{"formula": "tetragonal Nb2GeZn2", "sg": "P4/mbm, tetragonal", "xc": "ML-r2SCAN", "ratio of bulk modulus to shear modulus": 2.02}
{"formula": "triclinic PuKH2Cl8", "sg": "P-1, triclinic", "xc": "ML-r2SCAN+rVV10", "estimated minimum direct energy gap [eV]": 1.26}
{"formula": "tetragonal Ac2O2Te", "sg": "I4/mmm, tetragonal", "xc": "ML-r2SCAN", "E_ZPE [meV per atom]": 36.6}
{"formula": "PtGeSe(010) contacted by ScAl3(100)", "xc": "ML-r2SCAN+rVV10 with HSE06 band edges", "remark": "this method failed a lab check", "ΦBp [eV]": 0.69}